At the ML-DFT-r2SCAN level, CaMgSc2I2O12 (No. 163) shows an electron effective mass m* of 0.9 m_e. According to ML-DFT-r2SCAN, TaPt10 (No. 12) has a predicted VBM–CBM gap of 0.0 eV. At the ML-r2SCAN+rVV10 level, Zn2Sb3I (023) (No. 15) shows an E_vac − E_VBM of 5.1 eV. At the ML-DFT-r2SCAN level, BiInSe3 (R3m) shows an incompressibility of 26 GPa.